Rough figures, taken from calculations and perturbed at random

{"compound": "ferroelectric orthorhombic hafnium oxide", "system": "strontium–yttrium defect pair (Sr_Hf–Y_Hf)", "method": "approximate HSE06", "E_bind for Sr_Hf^0 + Y_Hf^- ⇌ (Sr_Hf–Y_Hf)^- (energy cost of separating the pair) [eV]": 0.19}
{"compound": "monoclinic ZrO2", "space_group": "P21/c", "system": "Ti on Zr's site next to a vacancy of Zr", "method": "approximate HSE06", "remark": "some electrons of Ti_Zr–v_Zr(-5) may be the host's own; Ti_Zr–v_Zr(-5) may not be converged; Ti_Zr–v_Zr can rearrange into a lower defect", "E(4−/5−) - E_VBM [eV]": 5.14}
{"compound": "4H-silicon carbide", "space_group": "#186", "system": "sulfur–sulfur defect pair (S_C–S_C)", "method": "approximate HSE06", "E_bind for neutral defects (energy cost of separating the pair) [eV]": -0.48}
{"compound": "aluminum arsenide", "space_group": "#216", "system": "carbon interstitial migration, zinc-blende, -2 charge state", "method": "approximate r2SCAN", "energy barrier for three-dimensional migration [eV]": 0.56}
{"compound": "silicon-I", "system": "selenium–vacancy defect pair (Se_Si–V_Si)", "method": "approximate HSE06", "E(+/0) - E_VBM [eV]": 0.58}
{"compound": "quartz (silica)", "space_group": "#154", "system": "arsenic–carbon defect pair (As_Si–C_Si)", "method": "approximate HSE06", "E_bind for As_Si^+ + C_Si^0 ⇌ (As_Si–C_Si)^+ (energy cost of separating the pair) [eV]": 0.52}
{"compound": "wurtzite aluminum nitride", "space_group": "#186", "system": "hydrogen–nitrogen defect pair (H_i–N_i)", "method": "approximate HSE06", "E_bind for H_i^+ + N_i^- ⇌ (H_i–N_i)^0 (energy cost of separating the pair) [eV]": 2.43}
{"compound": "zinc-blende cadmium telluride", "space_group": "#216", "system": "indium–vacancy defect pair (In_Cd–V_Te)", "method": "approximate HSE06", "E_bind for Fermi energy at mid-gap (energy cost of separating the pair) [eV]": -0.3}
{"compound": "diamond-cubic germanium", "space_group": "#227", "system": "gallium–nitrogen defect pair (Ga_Ge–N_Ge)", "method": "approximate HSE06", "E_bind for Ga_Ge^- + N_Ge^+ ⇌ (Ga_Ge–N_Ge)^0 (energy cost of separating the pair) [eV]": 0.55}
{"compound": "HfZrO4", "space_group": "Pc", "system": "Ga on Hf's site next to N on O's site, an ordered alloy", "method": "approximate HSE06", "remark": "Ga_Hf–N_O(-4) can rearrange into a lower defect; some electrons of Ga_Hf–N_O(-4) may be the host's own; the host may rearrange around Ga_Hf–N_O(-4); some electrons of Ga_Hf(-3) may be the host's own; the host may rearrange around Ga_Hf(-3)", "E_bind for Ga_Hf^3- + N_O^- ⇌ (Ga_Hf–N_O)^4- (energy cost of separating the pair) [eV]": -0.62}
{"compound": "alpha-Al2O3", "space_group": "R-3c", "system": "Ca on Al's site next to Ga on Al's site", "method": "approximate HSE06", "remark": "some electrons of Ca_Al–Ga_Al(-3) may be the host's own", "E(−/3−) - E_VBM [eV]": 8.27}
{"compound": "gallium oxide", "space_group": "#12", "system": "molybdenum interstitial migration, β-phase, +4 charge state, unpaired electrons: 2", "method": "approximate r2SCAN", "remark": "r2SCAN's barrier changed by +0.31 eV from the smaller supercell to the larger, so it may not be converged in the cell's size; In r2SCAN a form with the displaced host atom further from the guest, or the host further rearranged, lies up to 0.3 eV below the lowest compact form", "migration barrier height along [0 0 1] [eV]": 1.24}
{"compound": "cubic yttrium oxide", "system": "germanium–silicon defect pair (Ge_Y–Si_Y)", "method": "approximate HSE06", "E_bind for Ge_Y^+ + Si_Y^2+ ⇌ (Ge_Y–Si_Y)^3+ (energy cost of separating the pair) [eV]": 0.38}
{"compound": "hexagonal La2O3", "space_group": "P-3m1", "system": "Hf on La's site next to interstitial O", "method": "approximate HSE06", "E_bind for Hf_La^+ + O_i^+ ⇌ (Hf_La–O_i)^2+ (energy cost of separating the pair) [eV]": 0.53}
{"compound": "h-boron nitride", "system": "carbon–magnesium defect pair (C_B–Mg_B)", "method": "approximate HSE06", "E_bind for C_B^+ + Mg_B^0 ⇌ (C_B–Mg_B)^+ (energy cost of separating the pair) [eV]": 1.35}
{"compound": "periclase (magnesium oxide)", "system": "sodium–vacancy defect pair (Na_Mg–V_O)", "method": "approximate HSE06", "E(0/−) - E_VBM [eV]": 4.48}